A machine-learned model estimated all of the following values to approximate the stated functional; they are not calculations or measurements. Some random noise has been added.

Density functional theory with ML-predicted r2SCAN+rVV10 puts the relaxed work of adhesion for Ag(111) deposited over F at a dose of 1.8e14 cm^-2 on Ta-ended tungsten carbide-type TaN(10-11) (remark: this method has passed no lab check, and failed one on pairs that react) at about 2.2 J/m2.
The ML-predicted r2SCAN number for the relaxed work of separation (impurity left on the energetically preferred surface) of the Pd(001)/C-ended WC(0001) (tungsten carbide structure) stack with O impurities at 3.4e14 cm⁻² between the layers (remark: not checked against measurements) is 3.17 J/m2.
For a layer of Au(001) on a substrate of V-ended VB2(0001) (aluminium diboride structure) with an amount of N equivalent to 1 ML sandwiched between them (remark: this method has passed no lab check, and failed one on pairs that react), the relaxed interfacial work of separation expected from ML-predicted r2SCAN+rVV10 is about 1.4 J/m².
ML-predicted r2SCAN predicts the relaxed work of adhesion for an overlayer of In(101) on Mo-ended cubic perovskite-type SrMoO3(001) with C at an areal density of 7.6 nm^-2 at the buried interface (remark: not checked against measurements) to be about 0.3 J/m².
Applied to TiO2-ended cubic perovskite-type BaTiO3(001) coated with Ir(001), with 3.2e14 atoms/cm² of Zr at the boundary (remark: not checked against measurements), ML-predicted r2SCAN gives the relaxed adhesion energy (work per area to split the interface, minimized over which surface keeps the impurity) as 2.3 J/m².
In this work, the relaxed film-substrate work of separation for Tl(0001) deposited over Cl at a dose of 1.4e15 cm^-2 on rhombohedral MoB2-type MoB2(01-12) (remark: not checked against measurements) at the ML-predicted r2SCAN level is 1.7 J/m2.
Turning to the interface between Cr(110) and LaScO3(100) (orthorhombic perovskite structure) containing H at a coverage of 0.25 ML (remark: not checked against measurements), the ML-predicted r2SCAN relaxed work of separation amounts to 1.4 J/m2.
For the relaxed separation energy per unit area for Cr(110)/N-ended antiperovskite-type Ti3AlN(001) with a sheet density of 1.3e15 Mg atoms per cm² between film and substrate (remark: this method has passed no lab check, and failed one on pairs that react), the ML-predicted r2SCAN+rVV10 value is about 2.0 J/m².
Density functional theory with ML-predicted r2SCAN+rVV10 puts the relaxed work of separation (impurity left on the energetically preferred surface) for a layer of Ir(001) on a substrate of Nb2C(01-11) (anti-CdI2 structure) with H impurities at 1.2e15 cm⁻² sandwiched between them (remark: this method has passed no lab check, and failed one on pairs that react) at about 3.30 J/m2.
Result for W(110) deposited over 0.83 ML of N on LaAlO3(10-14) (rhombohedral perovskite structure) (remark: not checked against measurements), ML-predicted r2SCAN level, relaxed work of adhesion: 0.61 J/m2.
ML-predicted r2SCAN+rVV10 | Pb(001)/Pd2Si(10-11) (Fe2P structure) with 11.7 atoms of O per square nanometre between film and substrate (remark: this method has passed no lab check, and failed one on pairs that react) | film-substrate work of separation (including relaxation, with the impurity remaining on the surface where it is more stable) | about 2.4 J/m²
